Q: What does an ML model of a learned potential give for amorphous As43Sb8Ga49?
A: The density is 4.9 g/cm³.

Q: What does ML-r2SCAN+rVV10 give for GaAl4Sb5 (gallium aluminum antimonide) (space group R3m) (temperature: 300)?
A: The mean lattice thermal conductivity with one isotope of each element at 300 K by the Boltzmann equation in r2SCAN is 41 W/(m K).

Q: What does ML-LDA give for the (110) surface of MoGa2 (space group Cmcm)?
A: The work function is 4.6 eV.

Q: What does ML-r2SCAN give for MgZnSiO4 (space group R-3)?
A: The hole mass is 8 m_e.

Q: What does ML-HSE06 give for the (110) surface of Mg3Ta2O8 (space group C2/c) (from the bulk band edges)?
A: The ionization potential is 8.3 eV.

Q: What does ML-r2SCAN give for InRh5S8 (space group F-43m)?
A: The shear modulus is 31 GPa.

Q: What does ML-DD-RSH-CAM give for As on In's site in InGa3As4 (space group P-43m) (remark: further charges may be stable)?
A: The transition level above valence band (+1/0) is 0.9 eV.

Task: estimate the ML-PBEsol result for the Ca-Rh-In compound Ca2Rh2In (space group Immm).
Answer: shear modulus 31 GPa

Q: What does ML-r2SCAN with HSE06 band edges give for Mg on Al's site in Al2MgS4 (space group P3m1) (remark: further charges may be stable)?
A: The transition level above valence band (0/-1) is 0.7 eV.

Task: estimate the ML-r2SCAN result for the Sn-La-Ir compound SnLaIr4 (space group F-43m).
Answer: shear modulus 65 GPa

Task: estimate the ML-r2SCAN result for the W-Ni-Ir compound W3NiIr4 (space group I4/mmm).
Answer: plasma frequency 4.3 eV

Task: estimate the ML-r2SCAN result for an amorphous SiO2/HfO2 stack with an oxide layer whose cations are 75% lithium and 25% vanadium (remark: a learned potential made the glass; this method failed a lab check; the HfO2 is largely crystalline).
Answer: threshold shift -0.83 V

Q: What does ML-HSE06 + spin-orbit coupling give for the InP/Mg0.8125Cd0.1875S heterojunction on InP(001) (remark: this method failed a lab check)?
A: The hole barrier from the first layer into the second is 1.5 eV.

Task: estimate the ML-r2SCAN result for Mg2Hf2C (magnesium hafnium carbide) (space group P-3m1).
Answer: formation energy -0.4 eV/atom

Q: What does an ML model of a dielectric-dependent hybrid + spin-orbit coupling give for the La0.5Y0.5Sc0.75Lu0.25O3/La0.5Y0.5Sc0.75In0.25O3 heterojunction on LaYO3(001) (remark: this method failed a lab check)?
A: The electron barrier from the first layer into the second is 0.0 eV.

Task: estimate the ML-r2SCAN result for a crystalline Au3W gate electrode on a-Al2O3, with 7 O/nm² at the interface (remark: a learned potential made the glass; this method failed a lab check).
Answer: effective work function 6.1 eV

Q: What does ML-r2SCAN+D4 give for Sr2ScInS5 (strontium scandium indium sulfide) (space group Cmc21)?
A: The shear modulus is 28 GPa.

Task: estimate the ML-r2SCAN with HSE06's shift result for amorphous Pb53Zr47 oxide (remark: a learned potential made the glass; this method failed a lab check).
Answer: predicted Tauc gap 3.1 eV

Task: estimate the ML-r2SCAN with HSE06's shift result for amorphous Hf48Pd28Ta24 oxide (remark: a learned potential made the glass; this method failed a lab check).
Answer: predicted Tauc gap 3.9 eV

Q: What does ML-r2SCAN give for Nb15C8Sb (space group I-42m)?
A: The formation energy is -0.5 eV/atom.

Q: What does ML-r2SCAN+rVV10 give for the (0001) facet of CsScTe2 (cesium scandium telluride) (space group R-3m)?
A: The ionization potential is 1.4 eV.

Task: estimate the ML-HSE06 result for Rb4Si2Sn3Te14 (space group P4).
Answer: electronic permittivity 7.9

Task: estimate the ML-r2SCAN+D4 result for the MnCu4GeS5(001) surface (space group P21/c).
Answer: surface energy 0.4 J/m2

Q: What does ML-r2SCAN+D3 give for amorphous Ge17Sb12Te71 (remark: a learned potential made the glass)?
A: The formation energy is 0.1 eV/atom.